Surrogate-model predictions

surrogate HSE06 hybrid DFT run on monoclinic HfO2 (P21/c, No. 14), Ni in an interstitial position adjacent to Se replacing O (Ni_{i}–Se_{O}) (remark: shallow levels aren't counted) finished: (1+/0) CTL above the VBM = 3.21 eV
estimated HSE06 hybrid DFT run on theta-Al2O3, Be in an interstitial position adjacent to Hf replacing Al (Be_{i}–Hf_{Al}) (remark: shallow levels aren't counted) finished: (1+/0) CTL above the VBM = 5.54 eV
ML-estimated HSE06 hybrid DFT run on AlN, interstitial N adjacent to H in an interstitial position (N_{i}–H_{i}) (remark: shallow levels aren't counted) finished: (1+/0) CTL above the VBM = 1.4 eV
ML-estimated HSE06 hybrid DFT run on zinc-blende AlAs (F-43m), La on Al's site next to O on As's site (remark: shallow levels aren't counted) finished: (1+/0) CTL above the VBM = 1.28 eV